Task: estimate the ML-DFT (r2SCAN) result for V8Ni6Pt9Rh (space group #21).
Answer: plasma energy 2.68 eV

Task: estimate the ML-hybrid DFT (HSE06) result for Hf7TiO16 (space group #111).
Answer: high-frequency dielectric constant 4.51